Neural-network predictions for known or invented materials.

With ML-DFT-r2SCAN, we obtain for FHI2Sr2 [P-1] an effective mass of holes of 2.56 m_0.
Calculations on Ru4Sn3C4 [P2/m] with ML-DFT-r2SCAN yield a free-carrier plasma frequency of 3.42 eV.
With ML-r2SCAN with hybrid band edges, we obtain for an a-Ti0.8P0.2O1.9 gate dielectric on 1L-MoS2 (remark: a learned potential made the glass; this method failed a lab check) a conduction band offset (CBO, Ti0.8P0.2O1.9 relative to MoS2) of 0.69 eV.
Calculations on the Zr5P2S4 homobilayer with ML-r2SCAN+rVV10 (remark: this method failed a lab check) yield a separation energy per unit area of 0.374 J/m².